At the ML-r²SCAN level, a (100)-oriented surface of Ir3GeTe (No. 129) shows a surface formation energy of 0.80 J m⁻².

At the ML-r²SCAN with HSE06 band edges level, a Cs interstitial (Cs_i) in Cs3(CO3)F (No. 167) (under the most favorable growth conditions for the defect) (remark: further charges may be stable) shows a midgap formation energy of 1.00 eV.

At the ML model of the study of a defect (r²SCAN, against HSE06's band edges) level, Si on P's site in AlGeP (P3m1) (remark: further charges may be stable) shows a defect formation energy at mid-gap under the most favorable growth conditions of 0.25 eV.

At the ML-r²SCAN+rVV10 with HSE06 band edges level, 1L-BiOBr on a Tl (10-10) electrode (remark: this method failed a lab check) shows an Ec − EF at the interface of -0.48 eV.